Machine-learning estimates, not calculations

| crystal | theory | remark | ideal work of separation (W_sep) [J m⁻²] |
|---|---|---|---|
| tantalum diantimonide (001) [C2/m]/cadmium selenide (110) [F-43m] stack | ML-estimated r²SCAN+rVV10 | this method failed a lab check: work of separation | 1.41 |